Surrogate-model predictions

- tetragonal platinum manganese (001) grown on rhombohedral PtTe (0001): surrogate r²SCAN+rVV10 interfacial work of separation 1.9 J/m²
- Fddd TiSi2(111) on I41/amd WB(001): surrogate r²SCAN+rVV10 interfacial work of separation 3.2 J/m²
- cubic VTc (111) grown on cubic nickel disilicide (111): surrogate r²SCAN+rVV10 interfacial work of separation 4.3 J/m²
- cubic molybdenum (111) grown on trigonal hafnium ditelluride (0001): surrogate r²SCAN+rVV10 interfacial work of separation 1.5 J/m²
- cubic CoGa (110) grown on hexagonal gallium nitride (11-20): surrogate r²SCAN+rVV10 (remark: this method failed a lab check: work of separation) interfacial work of separation 1.5 J/m²
- hafnium (0001)/nickel monosilicide (111): surrogate r²SCAN+rVV10 (remark: this method has passed no lab check, and failed one on pairs that react) interfacial work of separation 4.3 J/m²
- cubic indium monotelluride (111) grown on cubic ZrIr3 (111): surrogate r²SCAN+rVV10 interfacial work of separation 2.5 J/m²
- gold (001)/Pt-terminated PtCoO2 (0001): surrogate r²SCAN+rVV10 (remark: this method has passed no lab check, and failed one on pairs that react) interfacial work of separation 4 J/m²
- P63/mmc AlTi4N3(0001) on I-42m Zr3GeO8(103): surrogate r²SCAN+rVV10 (remark: this method failed a lab check: work of separation) interfacial work of separation 4 J/m²
- Fm-3m Au(100) on F-43m BAs(100): surrogate r²SCAN+rVV10 (remark: this method failed a lab check: work of separation) interfacial work of separation 2 J/m²
- orthorhombic gallium (111) grown on hexagonal LiPd (0001): surrogate r²SCAN+rVV10 interfacial work of separation 2.6 J/m²
- antimony (0001)/yttrium phosphate (100): surrogate r²SCAN+rVV10 (remark: this method failed a lab check: a work of adhesion's change between two substrates) interfacial work of separation 0.3 J/m²
- orthorhombic Nb2B3 (010) grown on tetragonal molybdenum dioxide (100): surrogate r²SCAN+rVV10 interfacial work of separation 3.1 J/m²
- I4/mmm TiGa3(001) on P4/mmm CoPt(101): surrogate r²SCAN+rVV10 interfacial work of separation 4.2 J/m²
- cubic niobium (110) grown on cubic Sc3InN (110): surrogate r²SCAN+rVV10 interfacial work of separation 2.4 J/m²
- tetragonal zirconium silicon selenide (001) grown on hexagonal molybdenum mononitride (10-10): surrogate r²SCAN+rVV10 interfacial work of separation 0.7 J/m²
- trigonal silica (10-10) grown on rhombohedral calcium stannate (0001): surrogate r²SCAN+rVV10 interfacial work of separation 2.8 J/m²
- monoclinic lanthanum tantalate (100) grown on cubic rubidium selenide (110): surrogate r²SCAN+rVV10 interfacial work of separation 0.9 J/m²
- monoclinic tantalum triselenide (001) grown on orthorhombic K2PtS2 (001): surrogate r²SCAN+rVV10 (remark: this method failed a lab check: work of separation) interfacial work of separation 0.4 J/m²
- cubic scandium antimonide (100) grown on cubic ThGe (100): surrogate r²SCAN+rVV10 interfacial work of separation 1.8 J/m²
- cubic iron (110) grown on orthorhombic strontium metavanadate (100): surrogate r²SCAN+rVV10 (remark: this method failed a lab check: work of separation) interfacial work of separation 0.9 J/m²
- lanthanum (111)/dimolybdenum carbide (110): surrogate r²SCAN+rVV10 (remark: this method has passed no lab check, and failed one on pairs that react) interfacial work of separation 3.3 J/m²
- hexagonal niobium disilicide (10-10) grown on tetragonal iridium oxide (110): surrogate r²SCAN+rVV10 interfacial work of separation 3.8 J/m²
- cubic LaCd (110) grown on orthorhombic strontium zinc oxide (001): surrogate r²SCAN+rVV10 (remark: this method failed a lab check: work of separation) interfacial work of separation 1.6 J/m²
- orthorhombic bismuth indate (100) grown on cubic magnesium orthogermanate (110): surrogate r²SCAN+rVV10 interfacial work of separation 2.8 J/m²
- P63/mcm Zr5Ge3(10-10) on Fd-3m Si(110): surrogate r²SCAN+rVV10 (remark: this method failed a lab check: work of separation) interfacial work of separation 3.5 J/m²
- I41/amd Sn(101) on Pm-3m HoRh(110): surrogate r²SCAN+rVV10 interfacial work of separation 2.2 J/m²
- I41/a CaZnF4(101) on Pnma TcP3(100): surrogate r²SCAN+rVV10 interfacial work of separation 0.7 J/m²
- Fm-3m Ca(110) on P63/mmc MoS2(0001): surrogate r²SCAN+rVV10 (remark: this method failed a lab check: work of separation) interfacial work of separation 1.3 J/m²
- cubic lithium (111) grown on cubic trinickel silicide (100): surrogate r²SCAN+rVV10 interfacial work of separation 2.6 J/m²
- Fm-3m Ag(111) on R-3 BiI3(0001): surrogate r²SCAN+rVV10 (remark: this method failed a lab check: work of separation) interfacial work of separation 0.4 J/m²
- bismuth (0001)/niobium carbide (001): surrogate r²SCAN+rVV10 (remark: this method has passed no lab check, and failed one on pairs that react) interfacial work of separation 0.7 J/m²